# ML estimates for known or invented materials

1. Os(0001) on Li2CO3(001) (zabuyelite structure): ML-r²SCAN+rVV10 with HSE06 band edges φ_Bn 4.6 eV
2. W(110)/C(001) (diamond structure) interface: ML-r²SCAN+rVV10 with HSE06 band edges φ_Bn 4.2 eV
3. Mo(110)/YVO₄(110) (zircon type) interface: ML-r²SCAN+rVV10 with HSE06 band edges φ_Bn 0.4 eV
4. Rh(111)/ZrO₂(001) (baddeleyite structure) interface: ML-r²SCAN+rVV10 with HSE06 band edges φ_Bn 1.8 eV
5. Ni(001)/LaOBr(001) (matlockite type) interface: ML-r²SCAN+rVV10 with HSE06 band edges φ_Bn 1.4 eV
6. Tl(0001)/Li₂O(111) (antifluorite type) interface: ML-r²SCAN+rVV10 with HSE06 band edges φ_Bn 4.7 eV
7. Ir(111)/CaMoO₄(112) (scheelite type) interface: ML-r²SCAN+rVV10 with HSE06 band edges φ_Bn 1.2 eV
8. Cu(111)/ZrO₂(100) (polar orthorhombic hafnia structure) interface: ML-r²SCAN+rVV10 with HSE06 band edges φ_Bn 1.4 eV